# Predictions of a model fitted to DFT for known or invented materials (not first-principles results)

We ran ML-DFT-r2SCAN on Li$_2$PtS$_2$ (Cmc2$_1$) and found that its static dielectric constant is 12.

When crystalline CrNb in contact with a-Al$_2$O$_3$ is calculated with ML-DFT-r2SCAN (remark: a learned potential made the glass; this method failed a lab check), the effective work function is 3.9 eV.